A fitted model's guesses (not calculations).

| Crystal | Space group | Case | Functional | Remark | Result |
|---|---|---|---|---|---|
| hexagonal HfRuN | P-62m | - | ML-r2SCAN | - | intrinsic resistivity at 300 K 81 μΩ·cm |
| amorphous Te49Ge32Zn19 oxide | - | - | ML-r2SCAN with HSE06's shift | a learned potential made the glass; this method failed a lab check | predicted E_g (Tauc) 3.84 eV |
| amorphous (ZnO)0.682(Al2O3)0.102(SiO2)0.182(Ga2O3)0.034 | - | - | ML-r2SCAN+rVV10 | a learned potential made the glass | formation energy E_f -2.21 eV/atom |
| orthorhombic LaNiPb3 | Cmmm | - | ML-r2SCAN | - | bulk modulus B_0 61 GPa |
| amorphous Te54Ti46 oxide | - | - | ML-r2SCAN+rVV10 | a learned potential made the glass | formation energy E_f -2.08 eV/atom |
| monolayer WSi2N4 on Os(0001) | - | - | ML-r2SCAN+rVV10 with HSE06 band edges | this method failed a lab check | n-type Schottky barrier 1.63 eV |
| orthorhombic GaAl4P5 | Imm2 | Ge-for-P substitution (Ge_{P}) | ML-HSE06 | further charges may be stable | trap level E_t − E_v (-/0) 0.75 eV |
| orthorhombic TiPtZn2 | Cmcm | - | ML-r2SCAN | - | ω_p 3.42 eV |
| face-centered cubic platinum | - | Mo as a dilute alloying solute | ML-r2SCAN | - | solution enthalpy referenced to the pure solute element -1.81 eV |
| NaRb3(SeO4)2 | P-3m1 | - | ML-r2SCAN | - | valence-band hole effective mass 8.7 m0 |
| monoclinic Ca5SeS4 | C2/m | Li-for-Ca substitution (Li_{Ca}) | ML-DD-RSH-CAM | further charges may be stable | trap level E_t − E_v (-/0) 0.64 eV |
| bilayer VSe2I2 | - | - | ML-r2SCAN+rVV10 | this method failed a lab check | energy per unit area required to separate the layers 0.230 J/m^2 |
| amorphous Ga44Sb14S42 | - | - | ML-r2SCAN with HSE06's shift | a learned potential made the glass; this method failed a lab check | predicted E_g (Tauc) 1.14 eV |
| NbNiAs | F-43m | at 300 K | ML-r2SCAN | - | k_L (no isotope scattering) 17.1 W/(m K) |
| ErOF | R-3m | O vacancy | ML-DD-RSH-CAM | further charges may be stable; 4f levels left out | trap level E_t − E_v (-/0) 7.38 eV |
| rhombohedral Hf3TaSn4(01-18) slab | R-3m | - | ML-r2SCAN | - | workfunction 4.27 eV |
| Rb7PbCl3O3 | P2/c | - | ML-r2SCAN | - | static k value 8.5 |
| orthorhombic (NH4)2VF5 | Pnma | - | ML-r2SCAN+U | - | valence-band hole effective mass 18.1 m0 |
| tetragonal InBi7Te12 | P4/mnc | - | ML-r2SCAN+rVV10 | without LO-TO splitting | highest-frequency Γ mode without LO–TO splitting 152 cm-1 |
| tetragonal InGa3Te4 | I422 | absolute temperature 300 K | ML-r2SCAN | - | k_L (no isotope scattering) 0.92 W/(m K) |
| orthorhombic Sr3As4(010)/tetragonal CuGaS2(110) heterostructure | - | - | ML-r2SCAN+rVV10 with HSE06 band edges | - | ΔE_v (Sr3As4 relative to CuGaS2) 0.59 eV |
| orthorhombic Ba2La3Zr3O12F | Ibam | absolute temperature 300 K | ML-r2SCAN | - | k_L (no isotope scattering) 1.98 W/(m K) |
| tetragonal nickel molybdate | I4_1/a | migration of the Ni vacancy, ion charge: 2, path: the easiest | ML-r2SCAN on a learned potential's paths | - | activation barrier for hopping 1.75 eV |
| cubic GaAs(110)/monoclinic HfS3(001) junction | - | - | ML-r2SCAN+rVV10 | this method failed a lab check | work per unit area to separate the interface into two free surfaces 0.23 J/m^2 |
| hexagonal MnAl3(21-32) slab | P-6m2 | - | ML-r2SCAN | - | γ_surf 1.32 J/m^2 |
| triclinic SrAl2Tl2Po5 | P1 | - | ML-HSE06 | - | predicted bandgap energy 1.32 eV |
| monolayer WSi2N4 on Hf(10-10) | - | - | ML-r2SCAN+rVV10 | - | rigid work of separation 0.65 J/m^2 |
| In0.5625Al0.1875Ga0.25As/In0.4375Al0.5625As on InP(001) | - | - | ML-HSE06 + spin-orbit coupling | this method failed a lab check | ΔE_v (In0.5625Al0.1875Ga0.25As relative to In0.4375Al0.5625As) 0.19 eV |
| bilayer LuOI | - | - | ML-r2SCAN+rVV10 | this method failed a lab check | energy per unit area required to separate the layers 0.265 J/m^2 |
| monoclinic Ca2FeZrO6(100) slab | P2_1/c | - | ML-r2SCAN | - | γ_surf 1.15 J/m^2 |
| Os3Si4P3 | Im-3m | - | ML-r2SCAN | - | static k value 29.1 |
| monoclinic Ba4SrFeTe2O12 | P2/m | - | ML-r2SCAN+U | - | bulk modulus B_0 109 GPa |